Estimated by a model fitted to DFT

At the ML-r2SCAN+rVV10 level, fcc Ni (110) on a CaCu5-type YCo5 (0001) substrate shows a W_sep of 3.96 J m-2.

At the ML-r2SCAN+rVV10 level, bcc W (100) on an α-CdP2 (010) substrate (remark: this method failed a lab check: work of separation) shows a W_sep of 3.18 J m-2.

According to ML-r2SCAN+rVV10, hexagonal La (0001) on a hexagonal Ru (0001) substrate has a W_sep of 3.67 J m-2.

According to ML-r2SCAN+rVV10, A15 Cr3Si (110) on a cubic TaN (100) substrate has a W_sep of 4.33 J m-2.

At the ML-r2SCAN+rVV10 level, rhombohedral RbHoS2 (0001) on a tetragonal PrOCl (001) substrate shows a W_sep of 0.16 J m-2.

According to ML-r2SCAN+rVV10, C15 ZrW2 (110) on a tetragonal Cr5B3 (101) substrate has a W_sep of 6.18 J m-2.

According to ML-r2SCAN+rVV10, Pm-3m SrTl(100) on Cmce KO(111) (remark: this method failed a lab check: work of separation) has a W_sep of 0.49 J m-2.

According to ML-r2SCAN+rVV10, bcc Li (100) on a FeB-type ZrGe (010) substrate has a W_sep of 1.79 J m-2.

At the ML-r2SCAN+rVV10 level, CsCl-type YbIn (100) on a cubic ZrB12 (100) substrate shows a W_sep of 2.94 J m-2.

According to ML-r2SCAN+rVV10, Cmcm HfGe2(010) on Fm-3m Ag(111) has a W_sep of 2.17 J m-2.

According to ML-r2SCAN+rVV10, orthorhombic RbO (013) on a perovskite YScO3 (110) substrate has a W_sep of 0.97 J m-2.

According to ML-r2SCAN+rVV10, trigonal MgBr2 (0001) on a rhombohedral RbDyO2 (10-14) substrate has a W_sep of 0.28 J m-2.